Estimated by a model fitted to DFT

{"compound": "hexagonal lanthanum oxide", "space_group": "P-3m1, #164", "system": "Cu–Te defect pair (Cu_La–Te_O)", "method": "ML-predicted HSE06", "remark": "shallow levels aren't counted", "(−2/−4) transition level above the valence band [eV]": 5.24}
{"compound": "ordered Hf0.5Zr0.5O2", "space_group": "Pc, #7", "system": "Li–Na defect pair (Li_Hf–Na_Zr), ordered alloy structure", "method": "estimated HSE06", "remark": "shallow levels aren't counted", "(+1/0) donor level above the valence band [eV]": 0.64}
{"compound": "monoclinic hafnium oxide", "system": "Al–Se defect pair (Al_Hf–Se_O)", "method": "ML-predicted HSE06", "E_bind (isolated defects minus complex) for Fermi level at the host's own trapped hole's level [eV]": 3.05}
{"compound": "cubic ceria", "system": "Be–Mn defect pair (Be_i–Mn_i)", "method": "ML-estimated HSE06", "E_bind (isolated defects minus complex) for Be_i^{+2} + Mn_i^{+2} → (Be_i-Mn_i)^{+4} [eV]": -0.18}
{"compound": "α-quartz SiO2", "space_group": "P3221", "system": "Hf on Si's site next to Si on O's site", "method": "surrogate HSE06", "E_bind (isolated defects minus complex) for neutral defects [eV]": 0.33}
{"compound": "3C-silicon carbide", "system": "S–Na defect pair (S_Si–Na_i)", "method": "ML-HSE06", "E_bind (isolated defects minus complex) for S_Si^{+2} + Na_i^{+1} → (S_Si-Na_i)^{+3} [eV]": -1.01}
{"compound": "beta-Si3N4", "space_group": "P63/m", "system": "Y on Si's site next to interstitial O", "method": "ML-predicted HSE06", "E_bind (isolated defects minus complex) for neutral defects [eV]": 1.24}
{"compound": "θ-alumina", "space_group": "C2/m, #12", "system": "Zn–Ni defect pair (Zn_Al–Ni_i)", "method": "ML-predicted HSE06", "E_bind (isolated defects minus complex) for Zn_Al^{-1} + Ni_i^{+1} → (Zn_Al-Ni_i)^{0} [eV]": 0.93}
{"compound": "2H-aluminum nitride", "system": "Sn–Co defect pair (Sn_Al–Co_i)", "method": "ML-estimated HSE06", "E_bind (isolated defects minus complex) for Sn_Al^{-1} + Co_i^{0} → (Sn_Al-Co_i)^{-1} [eV]": 0.99}
{"compound": "zinc blende cadmium telluride", "system": "I–Y defect pair (I_Te–Y_Cd)", "method": "ML-predicted HSE06", "E_bind (isolated defects minus complex) for E_F at the VBM [eV]": -0.25}
{"compound": "diamond (carbon)", "system": "P–Fe defect pair (P_C–Fe_i)", "method": "ML-estimated HSE06", "E_bind (isolated defects minus complex) for P_C^{+1} + Fe_i^{+1} → (P_C-Fe_i)^{+2} [eV]": -1.23}
{"compound": "2H-molybdenum disulfide", "space_group": "P63/mmc, #194", "system": "N–Sc defect pair (N_S–Sc_Mo)", "method": "ML-predicted HSE06", "E_bind (isolated defects minus complex) for N_S^{-1} + Sc_Mo^{-1} → (N_S-Sc_Mo)^{-2} [eV]": -0.04}
{"compound": "InGaZnO4", "space_group": "P2/m", "system": "S on O's site next to a vacancy of O, an ordered alloy", "method": "ML-predicted HSE06", "E_bind (isolated defects minus complex) for neutral defects [eV]": 0.24}
{"compound": "zinc blende gallium phosphide", "system": "interstitial W (W_i) diffusion, q=+1", "method": "ML-estimated HSE06", "migration barrier [eV]": 1.22}
{"compound": "zinc-blende InP", "space_group": "F-43m", "system": "vacancy of In next to interstitial Be", "method": "surrogate HSE06", "E_bind (isolated defects minus complex) for V_In^{-3} + Be_i^{+2} → (V_In-Be_i)^{-1} [eV]": 3.4}
{"compound": "ZnTe", "space_group": "F-43m", "system": "Cu migration by the vacancy mechanism, zinc-blende, on Zn's site, paired with a vacancy of Zn, charge -3", "method": "ML-predicted r2SCAN", "migration barrier [eV]": 1.3}
{"compound": "beta-Ga2O3", "space_group": "C2/m", "system": "Fe on Ga's site next to interstitial Cl", "method": "ML-predicted HSE06", "E_bind (isolated defects minus complex) for Fe_Ga^{-1} + Cl_i^{-1} → (Fe_Ga-Cl_i)^{-2} [eV]": 0.23}
{"compound": "diamond cubic silicon", "system": "Cr–Cr defect pair (Cr_i–Cr_i)", "method": "ML-estimated HSE06", "E_bind (isolated defects minus complex) for neutral defects [eV]": 0.98}
{"compound": "wurtzite ZnO", "space_group": "P63mc", "system": "Sn on Zn's site next to interstitial Cu", "method": "ML-estimated HSE06", "E_bind (isolated defects minus complex) for Sn_Zn^{+2} + Cu_i^{+2} → (Sn_Zn-Cu_i)^{+4} [eV]": -1.78}
{"compound": "monoclinic zirconia", "space_group": "P21/c, #14", "system": "As–Ba defect pair (As_Zr–Ba_Zr)", "method": "ML-estimated HSE06", "E_bind (isolated defects minus complex) for As_Zr^{+1} + Ba_Zr^{+1} → (As_Zr-Ba_Zr)^{+2} [eV]": 0.96}
{"compound": "GeO2", "space_group": "P42/mnm", "system": "Mo migration by the interstitial mechanism, rutile, charge +1", "method": "ML-predicted r2SCAN", "migration barrier [eV]": 1.46}
{"compound": "garnet YAG", "system": "interstitial Br (Br_i) diffusion, q=+1", "method": "estimated HSE06", "migration barrier [eV]": 1.11}
{"compound": "CaF2", "space_group": "Fm-3m", "system": "P on F's site next to interstitial H", "method": "ML-estimated HSE06", "remark": "shallow levels aren't counted", "(−1/−3) transition level above the valence band [eV]": 8.28}
{"compound": "sinoite (disilicon dinitride oxide)", "system": "Lu–Sr defect pair (Lu_Si–Sr_Si)", "method": "ML-HSE06", "E_bind (isolated defects minus complex) for Lu_Si^{+1} + Sr_Si^{+1} → (Lu_Si-Sr_Si)^{+2} [eV]": 1.28}
{"compound": "cubic Y2O3", "space_group": "Ia-3", "system": "Al on Y's site next to Te on O's site", "method": "estimated HSE06", "remark": "shallow levels aren't counted", "(+5/+4) transition level above the valence band [eV]": 0.12}
{"compound": "wurtzite beryllium oxide", "space_group": "P63mc, #186", "system": "As–P defect pair (As_O–P_Be)", "method": "ML-estimated HSE06", "E_bind (isolated defects minus complex) for As_O^{-1} + P_Be^{+1} → (As_O-P_Be)^{0} [eV]": 2.41}
{"compound": "anatase titanium dioxide", "system": "interstitial vanadium diffusion, q=+2", "method": "ML-HSE06", "migration barrier [eV]": 1.23}
{"compound": "zinc blende boron arsenide", "system": "interstitial Zr (Zr_i) diffusion, q=+1", "method": "surrogate r2SCAN", "migration barrier [eV]": 2.78}
{"compound": "c-boron nitride", "system": "Si–Fe defect pair (Si_B–Fe_i)", "method": "surrogate HSE06", "E_bind (isolated defects minus complex) for Si_B^{+1} + Fe_i^{+2} → (Si_B-Fe_i)^{+3} [eV]": -1.52}
{"compound": "alpha-gallium nitride", "system": "Cu–F defect pair (Cu_Ga–F_N)", "method": "ML-estimated HSE06", "E_bind (isolated defects minus complex) for Cu_Ga^{-1} + F_N^{+2} → (Cu_Ga-F_N)^{+1} [eV]": 1.78}
{"compound": "rhombohedral lanthanum aluminate", "space_group": "R-3c, #167", "system": "Ga–Sr defect pair (Ga_La–Sr_La)", "method": "ML-estimated HSE06", "E_bind (isolated defects minus complex) for Ga_La^{+1} + Sr_La^{-1} → (Ga_La-Sr_La)^{0} [eV]": 0.29}
{"compound": "α-SnO", "space_group": "P4/nmm", "system": "S on O's site next to Ta on Sn's site", "method": "ML-HSE06", "E_bind (isolated defects minus complex) for neutral defects [eV]": 0.01}